Surrogate-model predictions

| Crystal | Theory | Remark | Separation work [J m-2] |
|---|---|---|---|
| Fddd Sc2S3(001) on R-3c NdAlO3(11-20) | ML-r²SCAN+rVV10 | - | 1 |
| Im-3m V(111) on C2/m TaTe2(20-1) | ML-r²SCAN+rVV10 | - | 1.9 |
| P21/c Ca3WO6(10-1) on F-43m CuBr(110) | ML-r²SCAN+rVV10 | - | 0.8 |
| P63/mmc NiAs(10-10) on P-3m1 PdTe2(0001) | ML-r²SCAN+rVV10 | - | 0.7 |
| P4₂/mnm IrO₂(101) covered by Pm-3m NdHg(100) | ML-r²SCAN+rVV10 | - | 4.7 |
| P-3m1 Sc₂C(0001) covered by P6₃/mmc ZrNi₃(0001) | ML-r²SCAN+rVV10 | - | 3.4 |
| Pmmn Cu3Al(100) on Cmcm InI(001) | ML-r²SCAN+rVV10 | this method failed a lab check: work of separation | 0.7 |
| P4/n SrBr₂(100) covered by P6₃/mmc NiAs(10-11) | ML-r²SCAN+rVV10 | this method failed a lab check: work of separation | 0.8 |